# Estimates from a network trained on simulations for real and hypothetical materials

| Compound | Space group | Functional | Daylight through a 10 nm film [%] |
|---|---|---|---|
| RhPt5Ga4 | P4/mmm, no. 123 | ML-r2SCAN | 26.9 |
| Y2ZrNi6 | P6/mmm, no. 191 | ML-r2SCAN | 18.2 |